Estimated by a model fitted to DFT

Compound & Functional & Remark & Result \\
\hline
Pnma CoB(210) on I4/mmm Sr3Ti2O7(001) & ML-predicted r2SCAN+rVV10 & this method failed a lab check: work of separation & work per unit area to separate the interface into two free surfaces 1.6 J/m^2 \\
Fm3̄m LuS(100) on Fm3̄m PbTe(100) & ML-predicted r2SCAN+rVV10 & this method failed a lab check: work of separation & work per unit area to separate the interface into two free surfaces 1 J/m^2 \\
I-43m Li3NbO4(100) on P4/nmm NdOCl(001) & ML-predicted r2SCAN+rVV10 & - & work per unit area to separate the interface into two free surfaces 0.3 J/m^2 \\
C2/m TaAs₂(101̄) on Pnma MoGe₂(100) & ML-predicted r2SCAN+rVV10 & - & work per unit area to separate the interface into two free surfaces 2.9 J/m^2 \\
P4/mmm CuAu(101) on R-3m NaRhO2(10-14) & ML-predicted r2SCAN+rVV10 & this method failed a lab check: work of separation & work per unit area to separate the interface into two free surfaces 1.3 J/m^2 \\
Fm-3m NdTe(100) on Fm-3m Pt(111) & ML-predicted r2SCAN+rVV10 & - & work per unit area to separate the interface into two free surfaces 2.8 J/m^2 \\
P4/mbm V₃B₂(201) on Pnma NdScO₃(100) & ML-predicted r2SCAN+rVV10 & this method failed a lab check: work of separation & work per unit area to separate the interface into two free surfaces 2.7 J/m^2 \\
I4̄2d MgGeP₂(110) on I4/mmm Bi₂O₂Se(101) & ML-predicted r2SCAN+rVV10 & - & work per unit area to separate the interface into two free surfaces 0.6 J/m^2 \\
NiAl(110) on In2O3(11−20) (corundum structure) & ML-predicted r2SCAN+rVV10 & this method failed a lab check: a work of adhesion's change between two substrates & reversible work per unit area to separate the interface into two free surfaces 1.9 J/m^2 \\
Cmcm SrSn(010) on I-42d CuAlSe2(101) & ML-predicted r2SCAN+rVV10 & this method failed a lab check: work of separation & work per unit area to separate the interface into two free surfaces 0.9 J/m^2 \\
P4/mbm Ta₃B₂(100) on P6₃/mmc Ho(101̄0) & ML-predicted r2SCAN+rVV10 & - & work per unit area to separate the interface into two free surfaces 3.9 J/m^2 \\
P6422 TaSi2(0001) on R-3m Cs2O(0001) & ML-predicted r2SCAN+rVV10 & this method failed a lab check: work of separation & work per unit area to separate the interface into two free surfaces 0.5 J/m^2 \\
Fm-3m Pb(100) on P4132 Nb3Al2C(110) & ML-predicted r2SCAN+rVV10 & - & work per unit area to separate the interface into two free surfaces 1.9 J/m^2 \\
Fd3̄m Lu₂Ti₂O₇(100) on Pmc2₁ ScAlN₂(010) [wurtzite (10-10)] & ML-predicted r2SCAN+rVV10 & - & work per unit area to separate the interface into two free surfaces 1.5 J/m^2 \\
Pnma ThS₂(001) on I4/mcm KInTe₂(100) & ML-predicted r2SCAN+rVV10 & - & work per unit area to separate the interface into two free surfaces 0.6 J/m^2 \\
P2₁/m TaS₃(101̄) on C2/m NbTe₂(201̄) & ML-predicted r2SCAN+rVV10 & - & work per unit area to separate the interface into two free surfaces 0.3 J/m^2 \\